Task: estimate the ML-r²SCAN+U result for the (210) facet of GeV2O4F2 (Pnma).
Answer: energy of filled surface states above the top of the valence band 0.289 eV

Q: What does ML-DFT (r2SCAN) give for the (110) surface of Y2ZnSe4 (Pnma)?
A: The energy of filled surface states above the top of the valence band is 0.396 eV.

Task: estimate the ML-DFT (r2SCAN) result for the (01-18) surface of CsScO2 (R-3m).
Answer: energy of filled surface states above the top of the valence band 0.164 eV

Task: estimate the ML-DFT (r2SCAN) result for the (100) facet of MnTe (F-43m).
Answer: energy of filled surface states above the top of the valence band 0.94 eV

Q: What does ML-r²SCAN+U give for the (10-11) surface of ZnMnO3 (R-3)?
A: The energy of filled surface states above the top of the valence band is 0.392 eV.

Q: What does ML-r²SCAN+rVV10 give for the (130) facet of Al2Te2S (Imm2)?
A: The energy of filled surface states above the top of the valence band is 0.356 eV.

Task: estimate the ML-DFT (r2SCAN) result for the (10-3) surface of YP3N6 (P21/m).
Answer: energy of filled surface states above the top of the valence band 0.540 eV

Task: estimate the ML-r²SCAN+rVV10 result for the (01-111) surface of Ac2Te3 (R-3m).
Answer: energy of filled surface states above the top of the valence band 0.170 eV

Task: estimate the ML-DFT (r2SCAN) result for the (010) facet of Zn3Cs2S4 (Ibam).
Answer: energy of filled surface states above the top of the valence band 0.281 eV

Q: What does ML-DFT (r2SCAN) give for the (010) facet of RuFe5O4 (Pnnm)?
A: The energy of filled surface states above the top of the valence band is 0.166 eV.

Q: What does ML-r²SCAN+U give for the (110) facet of MoTaSr2O6 (Fm-3m)?
A: The energy of filled surface states above the top of the valence band is 0.366 eV.

Task: estimate the ML-DFT (r2SCAN) result for the (010) surface of Ag2GeTe3 (Cc).
Answer: energy of filled surface states above the top of the valence band 0.148 eV

Q: What does ML-DFT (r2SCAN) give for the (001) facet of ErPO4 (P-1)?
A: The energy of filled surface states above the top of the valence band is 0.456 eV.

Task: estimate the ML-DFT (r2SCAN) result for the (101) facet of Ga2Al3Na3As4S18 (Cm).
Answer: energy of filled surface states above the top of the valence band 0.382 eV

Q: What does ML-DFT (r2SCAN) give for the (20-1) facet of triplite-type Cd2PO4F?
A: The energy of filled surface states above the top of the valence band is 0.362 eV.

Q: What does ML-DFT (r2SCAN) give for the (100) surface of Al2SnO4F2 (Pnma)?
A: The energy of filled surface states above the top of the valence band is 1.03 eV.